Estimates for ideal, clean interfaces

Within ML-predicted r²SCAN+rVV10, Co(0001) on Ta-terminated Ta2AlC(0001) (remark: this method has passed no lab check, and failed one on pairs that react) is found to have an interfacial cleavage energy of 5.2 J/m^2. Within ML-predicted r²SCAN+rVV10, V(110) on Ta2C(01−12) (remark: this method has passed no lab check, and failed one on pairs that react) is found to have an interfacial cleavage energy of 4.63 J/m^2. tetragonal Hf3Si2(110)/orthorhombic Y4C5(010) was studied in ML-predicted r²SCAN+rVV10, where its work of separation (WoS) equals 3.8 J/m^2. Within ML-predicted r²SCAN+rVV10, hexagonal Ta3AlC2(0001)/cubic AgBr(111) (remark: this method failed a lab check: work of separation) is found to have a work of separation (WoS) of 1.81 J/m^2. tetragonal ZrH2(112)/rock-salt TbTe(100) was studied in ML-predicted r²SCAN+rVV10, where its work of separation (WoS) equals 1.31 J/m^2. Within ML-predicted r²SCAN+rVV10, tetragonal Ni3P(110)/rhombohedral SnSb2Te4(0001) (remark: this method failed a lab check: work of separation) is found to have a work of separation (WoS) of 0.96 J/m^2. Within ML-predicted r²SCAN+rVV10, tetragonal NbAs(001)/rhombohedral Pt3Te4(0001) is found to have a work of separation (WoS) of 2.41 J/m^2. Pm-3m Sr3SnO(100) on P-3m1 CaMg2As2(0001) was studied in ML-predicted r²SCAN+rVV10 (remark: this method failed a lab check: work of separation), where its work of separation (WoS) equals 1.07 J/m^2.